Task: estimate the ML-r²SCAN result for K<sub>2</sub>LiPb<sub>4</sub>Rb in Cmcm.
Answer: high-frequency dielectric constant ε<sub>∞</sub> 13.1

Task: estimate the ML-r²SCAN result for Rh<sub>3</sub>S<sub>3</sub>Sc<sub>4</sub>Se<sub>6</sub>Y<sub>8</sub> in Pmc2<sub>1</sub>.
Answer: estimated VBM–CBM gap 0.00 eV